hexagonal MgB6(0001) surface (P6/mmm) by ML-RPBE -> RPBE ΔE_ads(*H) -0.69 eV